Estimated by a model fitted to DFT

We ran ML-estimated r2SCAN+rVV10 on Au (001)/B-terminated W2B (001) (remark: this method has passed no lab check, and failed one on pairs that react) and found that its work of separation is 2.75 J m⁻².
When P63/mmc Hf(10-11) on R-3m PdCoO2(01-12) is calculated with ML-estimated r2SCAN+rVV10, the work of separation is 4.44 J m⁻².
When Na2S (111) (Fm-3m) on BaMg2As2 (0001) (P-3m1) is calculated with ML-estimated r2SCAN+rVV10, the work of separation is 0.98 J m⁻².
We ran ML-estimated r2SCAN+rVV10 on FeCo (110) (Pm-3m) on Zr2Si (101) (I4/mcm) and found that its work of separation is 3.52 J m⁻².